Cd2SeTe(001)–LaB6 interface
functional: ML-r2SCAN with HSE06 band edges
remark: this method failed a lab check
electron barrier height: -0.1 eV

c-BN(001)–V interface
functional: ML-r2SCAN with HSE06 band edges
remark: this method failed a lab check
electron barrier height: 3.0 eV

6H-SiC(000-1)–ScPt interface
functional: ML-r2SCAN with HSE06 band edges
remark: this method failed a lab check
electron barrier height: 1.5 eV

V3Rh on CdS(0001)
functional: ML-r2SCAN with HSE06 band edges
remark: this method failed a lab check
electron barrier height: -0.2 eV